Within ML-r2SCAN+rVV10, the (110) surface of PbSnTe2 (P4/mmm) is found to have an ionization potential (IP) of 4.24 eV.
Within ML-r2SCAN+rVV10, melt-quenched amorphous Sb-Te-Ge-Ag (33 at.% Te, 17 at.% Ge and 5 at.% Ag, balance Sb) (remark: a learned potential made the glass) is found to have a volumetric mass density of 6.04 g cm⁻³.
Within ML-r2SCANh, Ba2Nb2O7 (Pnma) (remark: without LO-TO splitting) is found to have an ω_max(Γ) of 883 cm^-1.
NbRh deposited on a-ZrO2 was studied in ML-DFT (r2SCAN) (remark: a learned potential made the glass; this method failed a lab check), where its effective work function of the metal on the dielectric equals 4.08 eV.
CuAu(101) on LaInO3(100) (orthorhombic perovskite structure) was studied in ML-r2SCAN+rVV10 with HSE06 band edges, where its barrier height Φ_Bn equals 1.82 eV.
melt-quenched amorphous Te-As (8 at.% As, balance Te) was studied in ML-r2SCAN+D3 (remark: a learned potential made the glass), where its formation energy per atom (ΔE_f) equals 0.12 eV atom⁻¹.
Within ML-DFT (r2SCAN), Zn3Be2Ca4 (C2/m) is found to have a predicted E_g of 0.00 eV.
Within ML-r2SCAN+rVV10, melt-quenched amorphous Se-Te-Ge (22 at.% Te and 3 at.% Ge, balance Se) (remark: a learned potential made the glass) is found to have a formation energy per atom (E_form) of 0.08 eV atom⁻¹.
a CoFe2Lu(0001) slab (R-3m) was studied in ML-DFT (r2SCAN), where its E_vac − E_F equals 2.96 eV.
I4/mmm K2HgO2(001) on I-42d CuGaS2(110) was studied in ML-r2SCAN+rVV10 with HSE06 band edges, where its band offset VBM(K2HgO2) − VBM(CuGaS2) equals 1.26 eV.
The (0001) surface of KCdCl3 (R-3) was studied in ML-r2SCAN+rVV10, where its ionization potential (IP) equals 6.84 eV.
Within ML-DFT (r2SCAN), the v_O^0 defect in Al6SrK3O19 (R3) (μ_O at the O-rich limit) is found to have an energy of formation of -0.24 eV.
Within ML-hybrid DFT (HSE06), C9H21Mg (P-1) is found to have a predicted E_g of 5.22 eV.
Ir-doped Al at 450 K was studied in ML-DFT (r2SCAN), where its intergranular segregation free energy equals -0.63 eV.
Within ML-DFT (r2SCAN), Ca3CdCN4 (I4mm) (at 300 K) is found to have a κ_lat without phonon-isotope scattering of 2.84 W m⁻¹ K⁻¹.
Within ML-DFT (r2SCAN), crystalline Zn3Mo deposited on a-ZrO2, with 4.5 interfacial O atoms per nm² (remark: a learned potential made the glass; this method failed a lab check) is found to have an effective work function of the metal on the dielectric of 4.50 eV.